Machine-learning estimates

amorphous Ca36B14.7O31.5N17.7 was studied in ML-r2SCAN+rVV10 (remark: a learned potential made the glass), where its Young's modulus of elasticity equals 64 GPa.
Within ML-r2SCAN+rVV10, amorphous La64N28Ge8 oxide (remark: a learned potential made the glass) is found to have a Young's modulus of elasticity of 71 GPa.